Formula; Theory; Remark; Formation energy per atom (ΔEf) [eV per atom]
amorphous As55Al37Ta8 oxynitride with 11% N; ML-r2SCAN; a learned potential made the glass; -2.27